Estimates for ideal, clean interfaces

1. P63/mmc Cr2AlC(0001) on F-43m AlSb(111)B: estimated r2SCAN+rVV10 (remark: this method failed a lab check: work of separation) work of separation 3.4 J/m²
2. cubic yttrium phosphide (100)/hexagonal copper aluminum oxide (10-10) junction: estimated r2SCAN+rVV10 (remark: this method failed a lab check: work of separation) work of separation 0.7 J/m²
3. Fm-3m Pt(111) on Fm-3m PtSn2(111): estimated r2SCAN+rVV10 work of separation 2.6 J/m²
4. hexagonal scandium monotelluride (10-10)/β-YSF(0001) junction: estimated r2SCAN+rVV10 (remark: this method failed a lab check: work of separation) work of separation 0.8 J/m²
5. cubic YPt3(111)/fcc copper(110) junction: estimated r2SCAN+rVV10 work of separation 3.4 J/m²
6. rutile ruthenium dioxide (101)/rock-salt terbium monotelluride (100) junction: estimated r2SCAN+rVV10 work of separation 2.4 J/m²
7. cubic SrHg(110)/orthorhombic lanthanum chromite (100) junction: estimated r2SCAN+rVV10 (remark: this method failed a lab check: work of separation) work of separation 1.8 J/m²
8. hexagonal molybdenum monocarbide (10-10)/rhombohedral Bi2Te2Se(0001) junction: estimated r2SCAN+rVV10 (remark: this method failed a lab check: work of separation) work of separation 0.5 J/m²
9. orthorhombic hafnium disilicide (010)/trigonal titanium disulfide (0001) junction: estimated r2SCAN+rVV10 (remark: this method failed a lab check: work of separation) work of separation 2.3 J/m²
10. hexagonal aluminum nitride (10-10)/trigonal cadmium metaarsenate (10-12) junction: estimated r2SCAN+rVV10 work of separation 2.1 J/m²
11. P63mc ZnO(0001)A on F-43m SiC(111)B: estimated r2SCAN+rVV10 work of separation 5.8 J/m²
12. rhombohedral HgIn(01-12)/trigonal tin diselenide (0001) junction: estimated r2SCAN+rVV10 (remark: this method failed a lab check: work of separation) work of separation 0.7 J/m²
13. Pm-3m TmAu(111) on P63/mmc Na3As(0001): estimated r2SCAN+rVV10 (remark: this method failed a lab check: work of separation) work of separation 1.3 J/m²
14. Fm-3m Pt(100) on Pca21 PtGeSe(010): estimated r2SCAN+rVV10 (remark: this method failed a lab check: work of separation) work of separation 2.3 J/m²
15. Pnma PdGe(101) on P-421m BaS3(100): estimated r2SCAN+rVV10 (remark: this method failed a lab check: work of separation) work of separation 1.1 J/m²
16. Rh(001) on TaC(110) (rock salt structure): estimated r2SCAN+rVV10 (remark: this method has passed no lab check, and failed one on pairs that react) work of separation 5.5 J/m²